crystal; symmetry; method; result
Cu3NbO4; P2/c, no. 13; ML-HSE06; predicted direct band gap with SOC 2.1 eV
As2Ca9MgS7; P1, no. 1; ML-r2SCAN; universal anisotropy factor AU 0.25
BrFe3O14SbSn2Zn4; Imm2, no. 44; ML-r2SCAN+U shifted to the HSE06 gap; α at 589 nm (direct transitions only) 0 per μm
CaGa2Li4; P4_2/mnm, no. 136; ML-r2SCAN; interband ε2 at 0.75 eV 46